Estimates, from a fitted model

# ML-estimated highest Raman-active frequency [cm⁻¹]
CrSrTeO5F 766
ErTaSe4 247
FTe 355
CoAgSe2H8 2441
In0.82Al0.18As 345
Tb4SiTe6 271
Sr0.9Ca0.1CoAs2O7 (P21/c, monoclinic) 946
ordered Sn0.5Ge0.5O2 852
Sn5O7 714
Sr2GeS4 420
CoKN 830
Gd3.5Ce1.5Sb3 165
CsSiTe3 (Pna21, orthorhombic) 439
NaGeNO 885
Pd22Ag3Ti2K2 241
Be2P 656
Ca0.1Eu0.9Se6 274
PtBa2N2 (I4/mmm, tetragonal) 773
BaGeTeSe6 269
InLaSr2O5 630
Ag2Sb3WI15 196
Sb2ZnGe 237
MnSi2 482
InEu2SbO7 (Fd-3m, cubic) 747